Estimated by a model fitted to DFT

| Compound | Space group | Case | Method | Remark | +3/+2 thermodynamic level (from VBM) [eV] |
|---|---|---|---|---|---|
| β-Ga2O3 | C2/m | interstitial O atom with Mo at a site normally held by Ga as its nearest neighbour | ML-estimated HSE06 | shallow levels aren't counted | 1.15 |